ScPd$_2$Ga (Cmcm, #63) / ML-r2SCAN meta-GGA / imaginary permittivity ε″ at 633 nm 14.3
TiTaFeW (F-43m) / ML-r2SCAN meta-GGA / imaginary permittivity ε″ at 633 nm 25.2
Ta$_3$NbAl$_6$SiRh$_2$ (P$\bar{3}$m1, #164) / ML-r2SCAN meta-GGA / imaginary permittivity ε″ at 633 nm 22.2
KTi2As2O (I4/mcm) / ML-r2SCAN meta-GGA / imaginary permittivity ε″ at 633 nm 6.8
La2Cu (I4/mcm) / ML-r2SCAN meta-GGA / imaginary permittivity ε″ at 633 nm 20.8
TiPd$_2$Bi (Fm$\bar{3}$m, #225) / ML-r2SCAN meta-GGA / imaginary permittivity ε″ at 633 nm 19.0
Y$_8$Mg$_7$Zn$_8$Fe (P4/mmm, #123) / ML-r2SCAN meta-GGA / imaginary permittivity ε″ at 633 nm 17.6
YRhZnGa (F-43m) / ML-r2SCAN meta-GGA / imaginary permittivity ε″ at 633 nm 16.2
NiFe$_6$Ge (P$\bar{6}$m2, #187) / ML-r2SCAN meta-GGA / imaginary permittivity ε″ at 633 nm 24.4
Fe$_3$CuGe$_4$Ru$_4$O$_{24}$ (R3m, #160) / ML-r2SCAN meta-GGA / imaginary permittivity ε″ at 633 nm 4.1
Ba3Ce2PaP6 (R3) / ML-r²SCAN+rVV10 / imaginary permittivity ε″ at 633 nm 7.9
Zn$_6$InGa$_7$Ag$_7$ (C2/m, #12) / ML-r2SCAN meta-GGA / imaginary permittivity ε″ at 633 nm 21.1
Mg$_3$Cu$_4$Al$_2$ (C2/m, #12) / ML-r2SCAN meta-GGA / imaginary permittivity ε″ at 633 nm 22.0
LaMg6In6 (P-6m2) / ML-r2SCAN meta-GGA / imaginary permittivity ε″ at 633 nm 26.6
Sr$_2$Al$_3$Ag$_2$ (C2/m, #12) / ML-r2SCAN meta-GGA / imaginary permittivity ε″ at 633 nm 17.2
Sc$_3$TiMnPd$_2$ (Cccm, #66) / ML-r2SCAN meta-GGA / imaginary permittivity ε″ at 633 nm 16.1
InZr2Cu6 (P6/mmm) / ML-r2SCAN meta-GGA / imaginary permittivity ε″ at 633 nm 19.3
RhSZn$_6$ (Pmm2, #25) / ML-r2SCAN meta-GGA / imaginary permittivity ε″ at 633 nm 17.6
TiWB (Cmcm, #63) / ML-r2SCAN meta-GGA / imaginary permittivity ε″ at 633 nm 23.3
TaVMo$_{14}$ (Cmmm, #65) / ML-r2SCAN meta-GGA / imaginary permittivity ε″ at 633 nm 30.4
CaNi (Cmcm, #63) / ML-r2SCAN meta-GGA / imaginary permittivity ε″ at 633 nm 15.5
La$_3$Al$_3$Ga$_8$ (Immm, #71) / ML-r2SCAN meta-GGA / imaginary permittivity ε″ at 633 nm 31.0
La$_2$In$_3$Sn$_2$ (C2/m, #12) / ML-r²SCAN+rVV10 / imaginary permittivity ε″ at 633 nm 24.2
Zr$_6$ZnGa (Pm$\bar{3}$, #200) / ML-r2SCAN meta-GGA / imaginary permittivity ε″ at 633 nm 25.0
La2HfPt9 (P4/mmm) / ML-r2SCAN meta-GGA / imaginary permittivity ε″ at 633 nm 28.6
SrLa$_2$Zn$_2$In$_2$ (R$\bar{3}$m, #166) / ML-r2SCAN meta-GGA / imaginary permittivity ε″ at 633 nm 28.8
O$_2$Ni$_3$Al (Fmm2, #42) / ML-r2SCAN meta-GGA / imaginary permittivity ε″ at 633 nm 12.4
Rh$_5$NbN$_5$ (C2/m, #12) / ML-r2SCAN meta-GGA / imaginary permittivity ε″ at 633 nm 25.2
Y$_2$Pt$_3$Ga$_4$Ge (P3, #143) / ML-r2SCAN meta-GGA / imaginary permittivity ε″ at 633 nm 17.0
Hf$_3$Zr$_8$Ti$_2$V$_3$N$_{16}$ (R$\bar{3}$m, #166) / ML-r2SCAN meta-GGA / imaginary permittivity ε″ at 633 nm 7.9
Ca3Cu4Ga4 (Immm) / ML-r2SCAN meta-GGA / imaginary permittivity ε″ at 633 nm 11.5
InZr$_5$Zn$_4$ (P4/mmm, #123) / ML-r2SCAN meta-GGA / imaginary permittivity ε″ at 633 nm 24.9